Estimated by a model fitted to DFT

β-Ga2O3, nearest-neighbour configuration of one Be atom in an interstitial position and N at a site normally held by O by surrogate HSE06 -> binding energy evaluated at the conduction band's bottom 1.43 eV
C (space group Fd-3m), Cl on C's site next to interstitial Ni by ML-HSE06 -> Fermi-level-dependent binding energy at the valence band's top -1.72 eV
bulk 2H-MoS2, mobile interstitial In in the +3 charge state by ML-estimated HSE06 -> long-range migration barrier 1.31 eV
HfZrO4 (space group Pc), In_Zr substitution next to interstitial potassium, an ordered alloy by estimated HSE06 -> complex binding energy, In_Zr(-1) + K_i(+1) → In_Zr–K_i(0) 0.4 eV
monoclinic HfO2 (space group P21/c), Co interstitial and a single H interstitial side by side by ML-estimated HSE06 -> equilibrium binding energy at mid-gap -0.01 eV
germanium, nearest-neighbor pair of zinc in place of one germanium atom and boron on the germanium site by estimated HSE06 -> binding energy for all-neutral constituents -0.6 eV
c-In2O3, Li_In-Si_O complex by surrogate HSE06 -> binding energy (attraction positive) for Li_In(-2) + Si_O(+4) → Li_In–Si_O(+2) 4.79 eV
SiC (space group P63mc), S migration by the vacancy mechanism, 4H, on C's site, paired with a vacancy of C, charge 0 by surrogate HSE06 -> activation energy for migration 3.96 eV
anatase TiO2, Br_i in the +3 charge state by ML-predicted r2SCAN -> rate-limiting migration barrier 1.38 eV
theta-Al2O3, Cd_Al-K_Al pair by surrogate HSE06 (remark: shallow levels aren't counted) -> -1/-2 level, VBM-referenced 2.19 eV
wurtzite GaN, extra Be atom between lattice sites with one Ni atom in an interstitial position as its nearest neighbour by estimated HSE06 -> fixed-charge binding energy (q = +3) -0.91 eV
rutile SnO2, complex of Cl substituting for O and an Y atom occupying a Sn site by ML-predicted HSE06 (remark: shallow levels aren't counted) -> location of ε(+3/+1) above the valence band edge 0.28 eV